Approximate values from a learned model for possibly hypothetical materials (not first-principles results).

- rhombohedral Au2SiSb (R-3m, no. 166): ML-r²SCAN imaginary part of the dielectric function at 633 nm 23.4
- cubic PdBiSb (P2_13, no. 198): ML-r²SCAN imaginary part of the dielectric function at 633 nm 32.9